Learned estimates of DFT results for known or invented materials (not first-principles results):

Task: estimate the ML-r²SCAN with HSE06 band edges result for a NbRh$_3$/c-BN(110) Schottky junction (remark: this method failed a lab check).
Answer: Schottky barrier to the valence band 2.74 eV

Task: estimate the ML-r²SCAN with HSE06 band edges result for a Nb$_6$C$_5$/Ga$_2$AsSb(001) Schottky junction (remark: this method failed a lab check).
Answer: Schottky barrier to the valence band 0.32 eV

Q: What does ML-r²SCAN with HSE06 band edges give for a ReSi/4H-SiC(0001) Schottky junction (remark: this method failed a lab check)?
A: The Schottky barrier to the valence band is 1.86 eV.

Q: What does ML-r²SCAN with HSE06 band edges give for YH2 on 3C-SiC(110) (remark: this method failed a lab check)?
A: The Schottky barrier to the valence band is 1.63 eV.

Task: estimate the ML-r²SCAN with HSE06 band edges result for an Er$_5$Si$_3$/Si(111) Schottky junction, with Te segregated at the interface (remark: this method failed a lab check; 4f levels left out).
Answer: Schottky barrier to the valence band 0.83 eV

Task: estimate the ML-r²SCAN with HSE06 band edges result for a PdSb/c-BN(110) Schottky junction (remark: this method failed a lab check).
Answer: Schottky barrier to the valence band 3.26 eV

Q: What does ML-r²SCAN with HSE06 band edges give for a HfRh$_3$/Si(001) Schottky junction, with Ba segregated at the interface (remark: this method failed a lab check)?
A: The Schottky barrier to the valence band is 0.64 eV.

Q: What does ML-r²SCAN with HSE06 band edges give for TiCr2 on AlGaAs2(001) (remark: this method failed a lab check)?
A: The Schottky barrier to the valence band is 0.89 eV.

Task: estimate the ML-r²SCAN with HSE06 band edges result for a ZrB$_2$/4H-SiC(0001) Schottky junction (remark: this method failed a lab check).
Answer: Schottky barrier to the valence band 2.02 eV

Task: estimate the ML-r²SCAN with HSE06 band edges result for BaSi on GaN(10-10) (remark: this method failed a lab check).
Answer: Schottky barrier to the valence band 2.31 eV

Task: estimate the ML-r²SCAN with HSE06 band edges result for a BaSi$_6$/ZnSe(001) Schottky junction (remark: this method failed a lab check).
Answer: Schottky barrier to the valence band 1.82 eV

Q: What does ML-r²SCAN with HSE06 band edges give for a VPd$_3$/AlGaN$_2$(000$\bar{1}$) Schottky junction (remark: this method failed a lab check)?
A: The Schottky barrier to the valence band is 1.99 eV.

Task: estimate the ML-r²SCAN with HSE06 band edges result for a Hf$_4$CuSi$_4$/AlN(000$\bar{1}$) Schottky junction (remark: this method failed a lab check).
Answer: Schottky barrier to the valence band 3.48 eV

Q: What does ML-r²SCAN with HSE06 band edges give for a Pt$_7$Cu/InGaP$_2$(110) Schottky junction (remark: this method failed a lab check)?
A: The Schottky barrier to the valence band is 0.84 eV.

Q: What does ML-r²SCAN with HSE06 band edges give for a Zr$_2$Ga/Si(111) Schottky junction, with Cl segregated at the interface (remark: this method failed a lab check)?
A: The Schottky barrier to the valence band is 0.76 eV.

Task: estimate the ML-r²SCAN with HSE06 band edges result for a CoSn$_2$/O-terminated diamond(001) Schottky junction (remark: this method failed a lab check).
Answer: Schottky barrier to the valence band 2.07 eV